# Surrogate-model predictions for known or invented materials (not simulated directly)

When Rb2Nb8V3Br18Cl12 in Pmn2_1, orthorhombic is calculated with ML-r²SCAN+U, the estimated logarithmic volume derivative of the minimum direct bandgap is 0.28 eV.

We ran ML-r²SCAN shifted to the HSE06 gap on SrIn2O4 in P21/c and found that its optical absorption coefficient for vertical transitions at a wavelength of 589 nm is 0.0 per μm.